a-Si25.2Al10.8O58.9N5.1; ML-r2SCAN with HSE06's shift (remark: a learned potential made the glass; this method failed a lab check); refractive index at 633 nm 1.556
a-Hf20Sr15.7Sc3.5O60.9; ML-r2SCAN with HSE06's shift (remark: a learned potential made the glass; this method failed a lab check); refractive index at 633 nm 1.929
40.2Al$_{2}$O$_{3}$·48.5CaO·11.4P$_{2}$O$_{5}$ glass; ML-r2SCAN with HSE06's shift (remark: a learned potential made the glass; this method failed a lab check); refractive index at 633 nm 1.645
a-Al23.7Ta8.6Ti3.6O64.2; ML-r2SCAN with HSE06's shift (remark: a learned potential made the glass; this method failed a lab check); refractive index at 633 nm 1.882
a-Zn25.7W7.2Si5.2Mg2O59.8; ML-r2SCAN with HSE06's shift (remark: a learned potential made the glass; this method failed a lab check); refractive index at 633 nm 1.901
a-Te9.7Si9.7In8.3Ge6.9O65.3; ML-r2SCAN with HSE06's shift (remark: a learned potential made the glass; this method failed a lab check); refractive index at 633 nm 1.844
a-Hf19.3Al13.4Ta2.5O64.9; ML-r2SCAN with HSE06's shift (remark: a learned potential made the glass; this method failed a lab check); refractive index at 633 nm 1.973
a-Al22.2Zr8.1Ti4.1Si2.6O63; ML-r2SCAN with HSE06's shift (remark: a learned potential made the glass; this method failed a lab check); refractive index at 633 nm 1.877
a-Ta22.3Zr5.6Nb1.5O70.6; ML-r2SCAN with HSE06's shift (remark: a learned potential made the glass; this method failed a lab check); refractive index at 633 nm 2.126
a-Sn21Ti7Ge5.3O66.7; ML-r2SCAN with HSE06's shift (remark: a learned potential made the glass; this method failed a lab check); refractive index at 633 nm 2.064
amorphous Ge81Mg15Sb4 oxide; ML-r2SCAN with HSE06's shift (remark: a learned potential made the glass; this method failed a lab check); refractive index at 633 nm 1.703
a-Hf29.9Zr4.1O62N4; ML-r2SCAN with HSE06's shift (remark: a learned potential made the glass; this method failed a lab check); refractive index at 633 nm 2.160
amorphous Si93B7 oxynitride with 92% N; ML-r2SCAN with HSE06's shift (remark: a learned potential made the glass; this method failed a lab check); refractive index at 633 nm 2.004
a-Hf17.5Y13.9Ti4.3O64.3; ML-r2SCAN with HSE06's shift (remark: a learned potential made the glass; this method failed a lab check); refractive index at 633 nm 2.077
a-Si27W5.9O57.7N9.4; ML-r2SCAN with HSE06's shift (remark: a learned potential made the glass; this method failed a lab check); refractive index at 633 nm 1.662
amorphous Ta70Mo24Nb6 oxide; ML-r2SCAN with HSE06's shift (remark: a learned potential made the glass; this method failed a lab check); refractive index at 633 nm 2.074
melt-quenched amorphous Si$_{0.52}$Zr$_{0.48}$O$_{0.819}$N$_{0.787}$; ML-r2SCAN with HSE06's shift (remark: a learned potential made the glass; this method failed a lab check); refractive index at 633 nm 2.185
a-Y24.8Ba5.5Ge4.7Zr4.3O60.7; ML-r2SCAN with HSE06's shift (remark: a learned potential made the glass; this method failed a lab check); refractive index at 633 nm 1.955
a-Al16.3Hf15.2Ta3.9O64.6; ML-r2SCAN with HSE06's shift (remark: a learned potential made the glass; this method failed a lab check); refractive index at 633 nm 1.940
a-Ti19.8La16.2O64; ML-r2SCAN with HSE06's shift (remark: a learned potential made the glass; this method failed a lab check); refractive index at 633 nm 2.187
a-Ti23.6Ga6.1Ta4O66.3; ML-r2SCAN with HSE06's shift (remark: a learned potential made the glass; this method failed a lab check); refractive index at 633 nm 2.287
a-Al19.7Ta12.4Ti2.4O65.5; ML-r2SCAN with HSE06's shift (remark: a learned potential made the glass; this method failed a lab check); refractive index at 633 nm 1.905
a-Si25.8Al6.7Zn2.8O64.6; ML-r2SCAN with HSE06's shift (remark: a learned potential made the glass; this method failed a lab check); refractive index at 633 nm 1.510
amorphous Sn40Zr25In19Hf16 oxide; ML-r2SCAN with HSE06's shift (remark: a learned potential made the glass; this method failed a lab check); refractive index at 633 nm 2.081